Calculated results with some random noise added

baddeleyite-type hafnium oxide, (Nb_Hf–Ca_Hf) defect complex | approximate DFT-HSE06 (remark: the host may rearrange around Ca_Hf–Nb_Hf(+1); the host may rearrange around Ca_Hf(0)) | pairing energy ((Ca_Hf-Nb_Hf)^{•} formed from Ca_Hf^{×} + Nb_Hf^{•}, positive if bound): 0.16 eV
diamond cubic silicon, (Te_Si–Se_Si) defect complex | approximate DFT-HSE06 | pairing energy (neutral defects, positive if bound): 1.44 eV